# Machine-learning estimates for known or invented materials

| Crystal | Space group | Theory | Remark | Result |
|---|---|---|---|---|
| Mg₂Ge(111) (Fm-3m) deposited on CaI₂(0001) (P-3m1), coincidence cell 2 | - | ML-r2SCAN+rVV10 | - | shortest interatomic distance across the interface 3.2 Å |
| Ti₀.₃₆Zr₀.₃₂Sc₀.₁₈Y₀.₁₄O₁.₈₄ glass | - | ML-r2SCAN+rVV10 | a learned potential made the glass | average cation coordination 6.2 |
| Rb6Mg4Be7Te14 | P1 | ML-r2SCAN+rVV10 shifted to the HSE06 gap | - | Δn at 589 nm 0.05 |
| Ga₆CoNi₆Ir₃ | Im-3m, no. 229 | ML-DFT (r2SCAN) | - | bulk modulus −V(∂P/∂V) 206 GPa |